Values estimated by a neural network for real and hypothetical materials (not calculations)

- amorphous Ge0.13Te0.1Se0.77: ML-r2SCAN+rVV10 (remark: a learned potential made the glass) mass per unit volume 4.4 g/cm^3
- NaSr2Y2AsS4 [#12]: ML-r2SCAN meta-GGA predicted Eg 0.8 eV
- amorphous Ta0.5Y0.5O1.71N0.19 on 4H-SiC: ML-r2SCAN with hybrid band edges (remark: a learned potential made the glass; this method failed a lab check) CBM of the insulator relative to the semiconductor 0.0 eV
- Si6Cu2B [Fm-3m]: ML-r2SCAN meta-GGA elastic shear modulus 44 GPa
- YC2 in contact with diamond(111): ML-r2SCAN with HSE06 band edges (remark: this method failed a lab check) φBn 4.2 eV
- sodium iodide (NaI) [#139]: ML-r2SCAN+D4 ε(0) 8
- ZrP2Se6 [P42/m], (101) surface, from the bulk band edges: ML-HSE06 hybrid DFT IP 6.1 eV
- Ti5Si3(10−10)–Cu(111) interface: ML-r2SCAN+rVV10 (remark: this method failed a lab check) interfacial cleavage energy 3.4 J/m2
- NdMnPO [#129], manganese vacancy, at the defect's most favorable μ limit: ML-r2SCAN with HSE06 band edges (remark: further charges may be stable) E_form (EF at midgap) 1.2 eV
- Y2Si2O7(111)–Co(0001) interface: ML-r2SCAN+rVV10 with HSE06 band edges φBn 2.5 eV
- amorphous Al0.57Ca0.24Si0.14Ti0.05O1.475: ML-r2SCAN meta-GGA (remark: a learned potential made the glass) per-atom formation energy -3.2 eV/atom
- La3AlS6 [Cmc21], (010) surface, from the bulk band edges: ML-HSE06 hybrid DFT IP 7.0 eV
- Fe2CoSeO3 [#59]: ML-HSE06 hybrid DFT hole effective mass mh* 0.9 m_e
- strontium gallium arsenide (Sr3Ga3As5) [#167], arsenic vacancy: ML-HSE06 hybrid DFT (remark: further charges may be stable) ε(0/+) − Ev 0.8 eV
- GaAs/In0.125Al0.125Ga0.75As0.8125P0.1875 on GaP(001): ML-HSE06 + SOC (remark: this method failed a lab check) VBM of the first layer relative to the second layer 0.1 eV
- Lu3Si on amorphous SiO2: ML-r2SCAN meta-GGA (remark: a learned potential made the glass; this method failed a lab check) metal gate effective work function 3.3 eV
- aluminum vanadium oxide (AlVO4) [#2], palladium atom occupying an oxygen lattice site, at the defect's most favorable μ limit: ML-r2SCAN with HSE06 band edges (remark: further charges may be stable) E_form (EF at midgap) 3.8 eV
- intermetallic Zr2NbCo2 [#71]: ML-r2SCAN meta-GGA elastic shear modulus 41 GPa
- intermetallic TaGa2Ru [#123]: ML-r2SCAN meta-GGA elastic shear modulus 74 GPa
- rhodium silicide (Rh4Si) [#87], (110) surface: ML-r2SCAN meta-GGA surface formation energy 2.3 J/m2
- Ac2CuP2O [#12]: ML-r2SCAN meta-GGA bulk modulus B0 84 GPa
- strontium tin oxide (SrSnO2) [#29]: ML-HSE06, on the structure from r2SCAN high-frequency dielectric constant (HSE06) 4.4
- Bi2Al4O9(100) (Pbam)/ZnO(0001)B (P6_3mc), fit 3: ML-r2SCAN+rVV10 with HSE06 band edges VBM of the film relative to the substrate -0.3 eV
- rubidium strontium cadmium telluride (Rb4SrCdTe4) [#23], (010) surface: ML-r2SCAN+rVV10 IP 3.9 eV
- yttrium cobalt gallium germanide (Y3CoGa3Ge2) [#189]: ML-r2SCAN meta-GGA elastic shear modulus 63 GPa
- VN3S2Cl2 [#2], molybdenum atom occupying a vanadium lattice site: ML-r2SCAN+rVV10 with HSE06 band edges (remark: further charges may be stable) ε(0/+) − Ev 1.0 eV
- amorphous Al81Ba19 oxynitride with 50% N: ML-r2SCAN+rVV10 (remark: a learned potential made the glass) energy of formation ΔEf -2.2 eV/atom
- intermetallic Li3Cu2Mo4 (01-12) surface [#164]: ML-r2SCAN meta-GGA electron work function 3.4 eV
- NaAc2NbO6 [P21/c]: ML-r2SCAN meta-GGA bulk modulus B0 111 GPa
- intermetallic Ba6IrYAg2 [#146]: ML-r2SCAN meta-GGA plasma frequency 1.5 eV
- Al0.25Ga0.75As0.0625Sb0.9375/AlAs1−xSbx (x = 0.8125) heterostructure on GaSb(110): ML-HSE06 + SOC (remark: this method failed a lab check) CBM of the second layer relative to the first layer 0.3 eV
- Hf2Ga in contact with Ge(110): ML-r2SCAN with HSE06 band edges (remark: this method failed a lab check) φBn 0.5 eV